These calculated values have been blurred a little, so none is exact

wurtzite GaN in P63mc, Ca on Ga's site next to Mn on Ga's site by approximate DFT-HSE06 => binding energy (positive if they attract) (Ca_Ga(-1) + Mn_Ga(0) → Ca_Ga–Mn_Ga(-1)) 0.49 eV
wurtzite AlN, V(Al)-B(Al) by approximate DFT-HSE06 (remark: B_Al–v_Al can rearrange into a lower defect) => transition level above valence band (+1/0) 1.08 eV
HfZrO4 in Pc, Ta on Hf's site next to Y on Zr's site, an ordered alloy by approximate DFT-HSE06 (remark: some electrons of Ta_Hf–Y_Zr(-4) may be the host's own; some electrons of Ta_Hf(-3) may be the host's own) => binding energy (positive if they attract) (Ta_Hf(-3) + Y_Zr(-1) → Ta_Hf–Y_Zr(-4)) -0.23 eV
monoclinic HfO2, La(Hf)-Al(Hf) by approximate DFT-HSE06 (remark: the host may rearrange around Al_Hf–La_Hf(+1); a lower state of Al_Hf–La_Hf(+1) may be missing; the host may rearrange around Al_Hf(+1); the host may rearrange around La_Hf(+2)) => binding energy (positive if they attract) (Fermi level at the host's own trapped hole's level) 1.6 eV
cubic Sc2O3 in #206, Zr(Sc)-Mg(Sc) by approximate DFT-HSE06 => binding energy (positive if they attract) (Mg_Sc(0) + Zr_Sc(+1) → Mg_Sc–Zr_Sc(+1)) 0.04 eV
MgO (magnesium oxide) in #225, Cd–vacancy pair moving on the Mg sublattice, rock-salt, -2 charge state by approximate DFT-r2SCAN => migration barrier (in all three dimensions) 2.2 eV
4H-SiC, C(i)-C(Si) by approximate DFT-HSE06 => transition level above valence band (0/-1) 3.05 eV
β-Ga2O3 in #12, Fe(Ga)-Be(Ga) by approximate DFT-HSE06 => binding energy (positive if they attract) (Be_Ga(0) + Fe_Ga(+1) → Be_Ga–Fe_Ga(+1)) 0.4 eV
AlAs in F-43m, B migration by the interstitial mechanism, zinc-blende, charge +1 by approximate DFT-r2SCAN => migration barrier (in all three dimensions) 0.43 eV
zinc blende SiGe, V(Ge)-P(Si), ordered arrangement of the alloy atoms by approximate DFT-HSE06 (remark: P_Si–v_Ge(0) can rearrange into a lower defect; P_Si(+1) can rearrange into a lower defect; v_Ge(0) can rearrange into a lower defect) => binding energy (positive if they attract) (between neutral defects) 1.71 eV
monoclinic ZrO2 in #14, N(O)-C(O) by approximate DFT-HSE06 (remark: C_O–N_O(+7) may not be converged; C_O(+6) may not be converged; a level of C_O–N_O may be missing) => binding energy (positive if they attract) (Fermi level at the host's own trapped hole's level) -4.82 eV
GaP (gallium phosphide) in #216, O diffusing interstitially, zinc-blende, neutral by approximate DFT-HSE06 => migration barrier (in all three dimensions) 2.83 eV
ZB GaAs, Te(As)-As(Ga) by approximate DFT-HSE06 => binding energy (positive if they attract) (Fermi level at the conduction band's bottom) 0.29 eV
bixbyite Y2O3, Si(Y)-N(O) by approximate DFT-HSE06 => transition level below conduction band (+1/0) 3.73 eV
h-BN, V(N)-Al(B) by approximate DFT-HSE06 (remark: Al_B–v_N(-1) has rearranged away from the named sites) => transition level above valence band (0/-1) 4.19 eV
CuAu-type InGaAs2, V(As)-Te(As), ordered arrangement of the alloy atoms by approximate DFT-HSE06 => transition level below conduction band (+2/0) 0.42 eV
Al2O3 (aluminum oxide) in #12, In–vacancy pair moving on the Al sublattice, θ-phase, -3 charge state by approximate DFT-r2SCAN => migration barrier (along [0 1 0]) 2.07 eV
SnO2 (tin oxide) in #136, Ta diffusing interstitially, rutile, +5 charge state by approximate DFT-r2SCAN (remark: r2SCAN's barrier changed by -0.42 eV from the smaller supercell to the larger, so it may not be converged in the cell's size; The lowest form's or the saddle's largest moves, in the smaller cell and then in HSE06, add up to over 0.8 Å, so HSE06's value is less sure) => migration barrier (along [1 0 0]) 0.86 eV
diamond cubic Si in #227, Zn(Si)-Sb(Si) by approximate DFT-HSE06 => binding energy (positive if they attract) (Fermi level at the conduction band's bottom) 1.09 eV
alpha-quartz SiO2 in #154, C(Si)-C(Si) by approximate DFT-HSE06 (remark: C_Si–C_Si(0) may not be converged) => binding energy (positive if they attract) (between neutral defects) 0.21 eV
beta-Si3N4 in P63/m, Al on Si's site next to interstitial H by approximate DFT-HSE06 => binding energy (positive if they attract) (Fermi level at the valence band's top) 0.78 eV
HfSiO4 in #141, Si(Hf)-La(Hf) by approximate DFT-HSE06 => binding energy (positive if they attract) (La_Hf(-1) + Si_Hf(-2) → La_Hf–Si_Hf(-3)) -0.22 eV
InGaZnO4 (indium gallium zinc oxide) in #10, H(i)-F(i), ordered arrangement of the alloy atoms by approximate DFT-HSE06 (remark: F_i–H_i(+2) is lower with its parts further apart; the host may rearrange around F_i–H_i(+2); F_i(+1) can rearrange into a lower defect; F_i can rearrange into a lower defect) => binding energy (positive if they attract) (F_i(+1) + H_i(+1) → F_i–H_i(+2)) -0.02 eV
CaF2 (calcium fluoride) in #225, Y(Ca)-Y(Ca) by approximate DFT-HSE06 (remark: the host may rearrange around Y_Ca–Y_Ca(0)) => transition level above valence band (+2/0) 8.12 eV